Predictions of a model fitted to DFT for materials that may not exist (not calculations)

Within ML-r²SCAN, Na₃Gd₂Ga₃Ir₂O₁₆ (P6̄) is found to have a shear modulus of 51 GPa.
Ba2Ca2TeW3O16 (I4cm) was studied in ML-r²SCAN, where its shear modulus equals 39.9 GPa.